Predictions of a model fitted to DFT for known or invented materials.

a-Ge–Sb–Se (4 at.% Ge, 52 at.% Sb and 44 at.% Se) by ML-DFT (r2SCAN) (remark: a learned potential made the glass) → static dielectric constant ε0 32.2
TiAl3/AlN(10-10) Schottky contact by ML-r²SCAN with HSE06 band edges (remark: this method failed a lab check) → electron Schottky barrier 2.45 eV
bcc Cr, Hf as a dilute alloying solute by ML-DFT (r2SCAN) → dissolution energy from the elemental solute 1.44 eV
lanthanum magnesium gallium nitride La2MgGaN [P4/mmm, tetragonal], neutral vacant nitrogen site (Va_N), N-rich limit by ML-DFT (r2SCAN) → E_f 3.24 eV
Bi6 Cl5 Cu1 S19 Zr6 [Pmn21, orthorhombic] by ML-hybrid DFT (HSE06) → predicted band gap 1.78 eV
tantalum cobalt copper oxide Ta8Co2Cu11O33 [Cccm, orthorhombic] by ML-r²SCAN+U → shear modulus 85 GPa
a-Sn–Si–Te–Se (14 at.% Sn, 14 at.% Si, 26 at.% Te and 46 at.% Se) by ML-r²SCAN+rVV10 (remark: a learned potential made the glass) → per-atom formation energy -0.23 eV per atom
Co2 Ge4 Li1 Se2 Te1 [Pmm2, orthorhombic] by ML-DFT (r2SCAN) → predicted band gap 0.00 eV
CaTi0.5Ge0.5O3/AgSbO3 on SrTiO3(001) by an ML model of a dielectric-dependent hybrid + spin-orbit coupling (remark: this method failed a lab check) → conduction band step from the first layer to the second layer -3.10 eV
Cd1 Cu2 S3 Se1 Sn1 [Cm, monoclinic], hydrogen interstitial (H_i) by an ML model of the study of a defect (r²SCAN, against HSE06's band edges) (remark: further charges may be stable) → mid-gap defect formation energy in the most favourable chemical-potential limit 1.30 eV
crystalline Ir3Ni on amorphous ZrO2 with 2 O/nm² between them by ML-DFT (r2SCAN) (remark: a learned potential made the glass) → rigid work of separation 1.81 J m⁻²
yttrium beryllium silicide Y2Be3Si5 [P-3m1, trigonal], (0001) slab by ML-RPBE → E_ads(C) from RPBE 2.92 eV